Estimates for ideal, clean interfaces

compound & theory & remark & result \\
\hline
ErMg(100) (Pm-3m) on a LaMg2(100) (Fd-3m) substrate & estimated r2SCAN+rVV10 & - & interface separation energy 1.92 J/m² \\
Pnma SrCaSi(101) on Pnnm RuSb2(010) & estimated r2SCAN+rVV10 & - & interface separation energy 1.6 J/m² \\
YF3(111) covered by CuZn(110) & estimated r2SCAN+rVV10 & this method failed a lab check: a work of adhesion's change between two substrates & work of interfacial separation per unit area 0.46 J/m² \\
TiN(100) (Fm-3m) on a CaH2(011) (Pnma) substrate & estimated r2SCAN+rVV10 & this method failed a lab check: work of separation & interface separation energy 1.25 J/m² \\
Cu(100) (Fm-3m) on a TmAu(110) (Pm-3m) substrate & estimated r2SCAN+rVV10 & - & interface separation energy 2.84 J/m² \\
KCl(110) (Fm-3m) on a PbTe(110) (Fm-3m) substrate & estimated r2SCAN+rVV10 & - & interface separation energy 0.53 J/m² \\
Pd(111) (Fm-3m) on a TaO2(110) (P4_2/mnm) substrate & estimated r2SCAN+rVV10 & - & interface separation energy 2.13 J/m² \\
MgB2(10-11) (P6/mmm) on a Ni3N(10-11) (P6_322) substrate & estimated r2SCAN+rVV10 & - & interface separation energy 4.2 J/m² \\